Estimated by a model fitted to DFT

ordered Hf0.5Zr0.5O2 (Pc), In_Zr-Ag_Hf complex, an ordered alloy | ML-estimated DFT-HSE06 | complex binding energy for Ag_Hf′ + In_Zr′ ⇌ (Ag_Hf-In_Zr)′′ (positive means attraction) 0.19 eV
2H-MoS2 (P63/mmc), W_Mo-W_Mo complex | surrogate DFT-HSE06 | complex binding energy for W_Mo× + W_Mo× ⇌ (W_Mo-W_Mo)× (positive means attraction) -0.17 eV
monoclinic HfO2 (P21/c), As on Hf's site next to interstitial O | estimated DFT-HSE06 | complex binding energy for As_Hf• + O_i• ⇌ (As_Hf-O_i)•• (positive means attraction) 0.17 eV
BN (F-43m), F on N's site next to Ti on B's site | ML-predicted DFT-HSE06 | complex binding energy for F_N• + Ti_B• ⇌ (F_N-Ti_B)•• (positive means attraction) 0.79 eV
GaAs (gallium arsenide), Sn_Ga-Sc_Ga complex | ML-estimated DFT-HSE06 | complex binding energy for neutral pair from neutral constituents (positive means attraction) 0 eV
Si, vanadium interstitial adjacent to tellurium at a substitutional site | ML-predicted DFT-HSE06 | complex binding energy for Te_Si• + vanadium_i• ⇌ (Te_Si-vanadium_i)•• (positive means attraction) 0.34 eV
InP (indium phosphide), P_In-As_In complex | surrogate DFT-HSE06 | complex binding energy for EF = Ev + Eg/2 (positive means attraction) 0.3 eV
bixbyite In2O3 (Ia-3), Nb on In's site next to Ni on In's site | ML-DFT-HSE06 | complex binding energy for Nb_In•• + Ni_In× ⇌ (Nb_In-Ni_In)•• (positive means attraction) 0.19 eV
ZnO (zinc oxide), H_i-I_O complex | ML-DFT-HSE06 | complex binding energy for neutral pair from neutral constituents (positive means attraction) -0.43 eV
anatase TiO2 (I41/amd), O_Ti-Li_Ti complex | ML-DFT-HSE06 | complex binding energy for Li_Ti′ + O_Ti•• ⇌ (Li_Ti-O_Ti)• (positive means attraction) 1.34 eV
zinc-blende BAs, O_As-Al_B complex | estimated DFT-HSE06 | complex binding energy for n-type limit, EF = Ec (positive means attraction) 1.51 eV
α-quartz GeO2 (P3121), C on Ge's site next to Hf on Ge's site | ML-predicted DFT-HSE06 | complex binding energy for C_Ge• + Hf_Ge× ⇌ (C_Ge-Hf_Ge)• (positive means attraction) 0.79 eV
α-quartz SiO2 (P3221), As on O's site next to S on O's site | ML-estimated DFT-HSE06 | complex binding energy for As_O′ + S_O× ⇌ (As_O-S_O)′ (positive means attraction) 0.51 eV
wurtzite GaN (P63mc), interstitial Cr next to interstitial Cu | ML-DFT-HSE06 | complex binding energy for neutral pair from neutral constituents (positive means attraction) 1.13 eV
2H-WSe2 (P63/mmc), O_i-Fe_W complex | estimated DFT-HSE06 | complex binding energy for Fe_W× + O_i× ⇌ (Fe_W-O_i)× (positive means attraction) 0.24 eV
ZrSiO4 (I41/amd), Mg on Si's site next to Y on Si's site | ML-predicted DFT-HSE06 | complex binding energy for Mg_Si× + Y_Si′ ⇌ (Mg_Si-Y_Si)′ (positive means attraction) 0.75 eV
InGaZnO4 (indium gallium zinc oxide) (P2/m), V_Zn-Fe_Ga complex, an ordered alloy | ML-estimated DFT-HSE06 | complex binding energy for Fe_Ga× + V_Zn′′ ⇌ (Fe_Ga-V_Zn)′′ (positive means attraction) 0.07 eV
AlN (aluminum nitride), Se_N-Cd_Al complex | estimated DFT-HSE06 | complex binding energy for Cd_Al′ + Se_N• ⇌ (Cd_Al-Se_N)× (positive means attraction) 0.79 eV
theta-Al2O3, Cu_i-Be_Al complex | estimated DFT-HSE06 | complex binding energy for Be_Al′ + Cu_i′ ⇌ (Be_Al-Cu_i)′′ (positive means attraction) 0.1 eV
tetragonal TiSrO3 (I4/mcm), N_i-La_Sr complex | surrogate DFT-HSE06 | complex binding energy for neutral pair from neutral constituents (positive means attraction) 1.25 eV
monoclinic Ga2O3, Ni_i-Fe_Ga complex | estimated DFT-HSE06 | complex binding energy for n-type limit, EF = Ec (positive means attraction) 0.46 eV
rutile SnO2 (P42/mnm), Te_O-Ta_Sn complex | surrogate DFT-HSE06 | complex binding energy for Ta_Sn• + Te_O•••••• ⇌ (Ta_Sn-Te_O)••••••• (positive means attraction) -1.07 eV
3C-SiC (F-43m), K_i-O_Si complex | ML-predicted DFT-HSE06 | complex binding energy for O_Si× + K_i• ⇌ (O_Si-K_i)• (positive means attraction) 1.18 eV
cubic diamond (C), In_C-Al_C complex | ML-predicted DFT-HSE06 | complex binding energy for neutral pair from neutral constituents (positive means attraction) 3.93 eV
Ge, Zn_Ge-Zn_Ge complex | ML-estimated DFT-HSE06 | complex binding energy for Zn_Ge′′ + Zn_Ge′′ + 2 h⁺ ⇌ (Zn_Ge-Zn_Ge)′′ (positive means attraction) -0.26 eV
zinc-blende GaP (F-43m), vacancy of P next to interstitial Cl | ML-predicted DFT-HSE06 | complex binding energy for V_P′ + Cl_i× ⇌ (V_P-Cl_i)′ (positive means attraction) 1.96 eV
sinoite (Si2N2O), Mn_Si-Al_Si complex | ML-DFT-HSE06 | complex binding energy for Al_Si× + Mn_Si• ⇌ (Al_Si-Mn_Si)• (positive means attraction) 0.38 eV
β-Si3N4 (P63/m), C_i-Ca_Si complex | estimated DFT-HSE06 | complex binding energy for Ca_Si′′ + C_i• ⇌ (Ca_Si-C_i)′ (positive means attraction) 2.16 eV
cubic Sc2O3 (Ia-3), Na on Sc's site next to interstitial Cl | ML-estimated DFT-HSE06 | complex binding energy for Na_Sc′′ + Cl_i× ⇌ (Na_Sc-Cl_i)′′ (positive means attraction) 0.55 eV
monoclinic ZrO2 (P21/c), P_O-Ga_Zr complex | ML-DFT-HSE06 | complex binding energy for Ga_Zr′ + P_O••••••• ⇌ (Ga_Zr-P_O)•••••• (positive means attraction) 2.92 eV
HfSiO4 (I41/amd), V_O-Mn_Si complex | surrogate DFT-HSE06 | complex binding energy for neutral pair from neutral constituents (positive means attraction) 2.84 eV
hexagonal La2O3 (P-3m1), Te_O-F_O complex | ML-DFT-HSE06 | complex binding energy for neutral pair from neutral constituents (positive means attraction) 0.53 eV